Estimates for ideal, clean interfaces

Cmcm VB(111) on P6/mmm FeSn(20-21)
functional: ML-predicted r²SCAN+rVV10
ideal work of separation (W_sep): 3.17 J m-2

W₂B(001)/ZnSnP₂(100)
functional: ML-predicted r²SCAN+rVV10
remark: this method failed a lab check: work of separation
ideal work of separation (W_sep): 3.36 J m-2

Th₂N₂Te(101)/AgInS₂(110)
functional: ML-predicted r²SCAN+rVV10
ideal work of separation (W_sep): 0.94 J m-2

ScPd₃(111)/YZn(110)
functional: ML-predicted r²SCAN+rVV10
ideal work of separation (W_sep): 3.18 J m-2

MoB₂(10-11)/MgF₂(100)
functional: ML-predicted r²SCAN+rVV10
remark: this method failed a lab check: work of separation
ideal work of separation (W_sep): 0.84 J m-2

KAuO₂(010)/AlAs(110)
functional: ML-predicted r²SCAN+rVV10
ideal work of separation (W_sep): 0.36 J m-2

Y₂C(0001)/CoSi₂(110)
functional: ML-predicted r²SCAN+rVV10
ideal work of separation (W_sep): 3.18 J m-2

P63/mcm Ti5Si3(10-10) on Pnma ScAlO3(001)
functional: ML-predicted r²SCAN+rVV10
remark: this method failed a lab check: work of separation
ideal work of separation (W_sep): 2.76 J m-2

R-3c Ni3C(11-23) on Pnma Ni2Si(100)
functional: ML-predicted r²SCAN+rVV10
ideal work of separation (W_sep): 3.89 J m-2

K₂S₃(010)/ZnSiN₂(010)
functional: ML-predicted r²SCAN+rVV10
ideal work of separation (W_sep): 0.84 J m-2

TmAu(100)/Ta₃B₂(111)
functional: ML-predicted r²SCAN+rVV10
ideal work of separation (W_sep): 3.65 J m-2

ThN(100)/Cr₂O₃(0001)
functional: ML-predicted r²SCAN+rVV10
remark: this method failed a lab check: work of separation
ideal work of separation (W_sep): 3.61 J m-2

Au(100)/TmNiSb(110)
functional: ML-predicted r²SCAN+rVV10
remark: this method failed a lab check: work of separation
ideal work of separation (W_sep): 2.28 J m-2

PdGe(101)/Li(100)
functional: ML-predicted r²SCAN+rVV10
ideal work of separation (W_sep): 2.06 J m-2

P-3m1 Ag2F(01-11) on F-43m TiCoSb(110)
functional: ML-predicted r²SCAN+rVV10
remark: this method failed a lab check: work of separation
ideal work of separation (W_sep): 1.87 J m-2

TiTe₂(0001)/BP(110)
functional: ML-predicted r²SCAN+rVV10
remark: this method failed a lab check: work of separation
ideal work of separation (W_sep): 0.32 J m-2

Cr₃C₂(001)/HoHg(110)
functional: ML-predicted r²SCAN+rVV10
ideal work of separation (W_sep): 3.21 J m-2

Zn(0001)/Ti₃Al(10-10)
functional: ML-predicted r²SCAN+rVV10
ideal work of separation (W_sep): 2.95 J m-2

SrRuO₃(100)/YPt₂(110)
functional: ML-predicted r²SCAN+rVV10
ideal work of separation (W_sep): 3.59 J m-2

Im-3m Fe(110) on P-3m1 Ni2In3(01-11)
functional: ML-predicted r²SCAN+rVV10
ideal work of separation (W_sep): 2.65 J m-2

ZnTiO₃(0001) covered by Ca(001)
functional: ML-predicted r²SCAN+rVV10
remark: this method failed a lab check: a work of adhesion's change between two substrates
separation work: 2.13 J m-2

Fm-3m NiSi2(110) on Fm-3m PtSn2(110)
functional: ML-predicted r²SCAN+rVV10
ideal work of separation (W_sep): 1.4 J m-2

Pm-3m Pd3Sn(111) on Amm2 BaTiO3(010)
functional: ML-predicted r²SCAN+rVV10
remark: this method failed a lab check: work of separation
ideal work of separation (W_sep): 0.88 J m-2

PdGa(110)/Ir(110)
functional: ML-predicted r²SCAN+rVV10
ideal work of separation (W_sep): 4.72 J m-2